Approximate values: calculated results with some random noise added.

Result for the vacancy–Ge complex (VN–GeAl) in aluminium nitride, approximate PBE0 level, (2-/0) thermodynamic transition level above the valence band edge: about 4.87 eV.
The (-/0) thermodynamic transition level above the valence band edge for a S-for-O substitution (SO) in α-quartz silicon(IV) oxide (P3221, no. 154) (remark: at or just beyond a band edge in HSE06), according to approximate PBE0, is 8.92 eV.
For the O–Si complex (O(i)–Si(Hf)) in ferroelectric orthorhombic hafnium(IV) oxide, we find the approximate r2SCAN (+/2+) thermodynamic transition level above the valence band edge to be about 0.3 eV.
Method: approximate HSE06; property: (4-/3-) thermodynamic transition level above the valence band edge; structure: the Sr–C complex (SrHf–CO) in ordered Hf0.5Zr0.5O2 (Pc, no. 7, chemically ordered alloy); value: about 4.7 eV.
Applied to the O–Si complex (O(i)–Si(Y)) in C-type yttrium sesquioxide, approximate HSE06 gives the (3-/-) thermodynamic transition level above the valence band edge as 5.04 eV.
Note that the approximate HSE06 (0/+) thermodynamic transition level above the valence band edge for the vacancy–Y complex (VO–YAl) in sapphire (aluminum(III) oxide) is 3.7 eV.
The approximate HSE06 functional places the (-/+) thermodynamic transition level above the valence band edge for the vacancy–Al complex (VZn–AlZn) in zinc blende ZnS (remark: the host may rearrange around Al_Zn–v_Zn(+1)) at about 0.63 eV.
Checked the approximate r2SCAN (+/2+) thermodynamic transition level above the valence band edge for the O–Hf complex (O(i)–Hf(In)) in indium gallium zinc oxide (P2/m, no. 10, chemically ordered alloy) and got about -0.22 eV.
If approximate HSE06 is used for the Si–Sc complex (SiHf–ScHf) in hafnium(IV) oxide (Pca21, no. 29), the resulting (-/0) thermodynamic transition level above the valence band edge is about 0.87 eV.
Q: What is the approximate PBE0 (0/+) thermodynamic transition level above the valence band edge for Al on Zr's site next to interstitial H in HfZrO4 (Pc, an ordered alloy)? A: 0.68 eV.
Q: What is the approximate r2SCAN (+/2+) thermodynamic transition level above the valence band edge for N on O's site next to a vacancy of O in rhombohedral LaAlO3 (R-3c)? A: about 1.4 eV.
With exchange and correlation described by approximate HSE06, the (-/0) thermodynamic transition level above the valence band edge for Ge on Si's site next to a vacancy of C in 4H-SiC (P63mc) is 2.57 eV.
With exchange and correlation described by approximate r2SCAN, the (-/0) thermodynamic transition level above the valence band edge for a Si-for-Hf substitution (SiHf) in ferroelectric orthorhombic hafnium(IV) oxide is about 3.5 eV.
Evaluating the (0/+) thermodynamic transition level above the valence band edge for the H–Sr complex (H(i)–Sr(La)) in hexagonal lanthanum sesquioxide (P-3m1, no. 164) (remark: the host may rearrange around Sr_La–H_i(+1)) with approximate PBE0 gives 1.0 eV.
The (-/0) thermodynamic transition level above the valence band edge obtained with approximate PBE0 for a Zr-for-Al substitution (ZrAl) in aluminium nitride is about 5.8 eV.
In the case of the vacancy–P complex (VSi–PSi) in elemental silicon, the (-/0) thermodynamic transition level above the valence band edge from approximate r2SCAN is 0.17 eV.
For reference, the approximate r2SCAN (3-/2-) thermodynamic transition level above the valence band edge for F on O's site next to a vacancy of La in hexagonal La2O3 (P-3m1) (remark: F_O–v_La can rearrange into a lower defect) is about 3.8 eV.
Here the (0/+) thermodynamic transition level above the valence band edge for Zr on Si's site next to interstitial F in α-quartz SiO2 (P3221) (remark: Zr_Si–F_i(+1) can rearrange into a lower defect; Zr_Si–F_i can rearrange into a lower defect; the host may rearrange around Zr_Si–F_i(+1)) is given by approximate PBE0 as 1.5 eV.
